Fr2PtCl6 [Fm-3m] | ML-r²SCAN+rVV10 | estimated VBM–CBM gap 2.24 eV